Surrogate-model predictions

Compound, Theory, Remark, Work per unit area to separate the interface into two free surfaces [J/m2]
Ni3Sn4(100) grown on Sn(100), estimated r2SCAN+rVV10, -, 2.05
Fe4N(100) grown on CrB(111), estimated r2SCAN+rVV10, -, 5.02
CdF2(111) grown on trigonal La2O3(0001), estimated r2SCAN+rVV10, -, 1.58
WN(10-10) grown on YGe3(010), estimated r2SCAN+rVV10, -, 2.61
ScS(100) grown on Ge(100), estimated r2SCAN+rVV10, this method failed a lab check: work of separation, 1.21
VN(100) grown on Yb(100), estimated r2SCAN+rVV10, -, 1.67
ScAl3(110) grown on B13C2(0001), estimated r2SCAN+rVV10, -, 3.48
Ta2C(0001) grown on Cu2MgSiSe4(110), estimated r2SCAN+rVV10, this method failed a lab check: work of separation, 2.32